Machine-learning estimates (not first-principles results):

Compound & Space group & Functional & Free-carrier plasma frequency [eV] \\
\hline
Ti6WAl5 & Cmmm & ML-DFT-r2SCAN & 2.16 \\
Zr6MoRu5 & Cmmm & ML-DFT-r2SCAN & 4.75 \\
La6Zr3Ta15Ag2C7 & P2_1/c & ML-DFT-r2SCAN & 2.12 \\
TaPd2Sr & R-3 & ML-DFT-r2SCAN & 2.55 \\
V8CrMn2 & C2/m & ML-DFT-r2SCAN & 4.35 \\
Pd5In & C2/m & ML-DFT-r2SCAN & 4.94 \\
Zr39Ni2Ir18Ru10 & P-3m1 & ML-DFT-r2SCAN & 2.66 \\
Ba2Mg3Zn & Pmma & ML-DFT-r2SCAN & 2.69 \\
SrZn11 & I4_1/amd & ML-DFT-r2SCAN & 4.06 \\
Sr8AlCu3Ge12 & C2/m & ML-DFT-r2SCAN & 2.32 \\
PrAu2In & Fm-3m & ML-DFT-r2SCAN & 5.91 \\
Li3YIn4 & Fmm2 & ML-DFT-r2SCAN & 4.29 \\